Calculated results with some random noise added

Compound  Symmetry  Case  Functional  (+1/−1) charge transition level above the VBM [eV]
HfO2  Pca21  C on O's site next to F on O's site  approximate HSE06 hybrid DFT  2.8